Properties predicted by machine learning for materials that may not exist (not simulated directly)

- Sc8Ge3Sb4S in R-3m: ML-r2SCAN estimated bandgap energy 0.00 eV
- a-SiO2/a-HfO2 (oxide layer: 75% Ce + 25% Ta): ML-r2SCAN (remark: a learned potential made the glass; this method failed a lab check; the HfO2 is largely crystalline) Vth shift -0.473 V